# Estimates from a network trained on simulations for known or invented materials (not simulated directly)

tetragonal YIr2GeP (P4/nmm, no. 129)
functional: ML-r2SCAN
hydrostatic bulk modulus: 190 GPa

monoclinic BaSiSe3 (C2/c, no. 15)
functional: ML-r2SCAN+rVV10 and r2SCAN
mean longitudinal polar phonon: 17.8 meV